Machine-learning estimates, not calculations

| formula | system | functional | migration barrier [eV] |
|---|---|---|---|
| 3C-SiC | diffusion of the La_Si-V_Si complex, q = -1 | ML-predicted r2SCAN | 4.44 |